Rough figures, taken from calculations and perturbed at random

Task: estimate the approximate DFT-HSE06 result for the La–N complex (LaHf–NO) in ferroelectric orthorhombic HfO₂.
Answer: (+/0) donor level above the valence band 1.72 eV

Q: What does approximate DFT-HSE06 give for the Be–Mg complex (BeAl–MgAl) in AlN?
A: The (+/0) donor level above the valence band is -0.03 eV.